Predictions of a model fitted to DFT for real and hypothetical materials:

Formula, Symmetry, Method, Remark, Magnetization M [Bohr magnetons per atom]
tetragonal hafnium lutetium boride (Hf2Lu5B4), No. 121, ML-r²SCAN, -, 0.003
AgCu6O12, P-3c1, ML-r²SCAN, -, 0.011
Dy4Ni3Ir, Pmm2, ML-r²SCAN, 4f moments left out, 0.000
tetragonal scandium rhenium osmium silicide (Sc2ReOs5Si2), No. 127, ML-r²SCAN, -, 0.000
orthorhombic Pu2In3Ir6Pt10 intermetallic, No. 63, ML-r²SCAN, -, 0.001
Al6Zn2O, R-3, ML-r²SCAN, -, 0.000
LaSb3S6, P21/m, ML-r²SCAN, -, 0.000
orthorhombic LaTb3H4I6Br2, No. 35, ML-r²SCAN, 4f moments left out, 0.000
orthorhombic ordered LiGaTe1.5S0.5, No. 58, ML-HSE06+D3, -, 0.000
triclinic Tb2Tl2MoSe4O3, No. 2, ML-r²SCAN, 4f moments left out, 0.000
monoclinic Sb4O5Br2, No. 14, ML-r²SCAN+rVV10, -, 0.000
Mg6PtS4, P-6m2, ML-r²SCAN, -, 0.000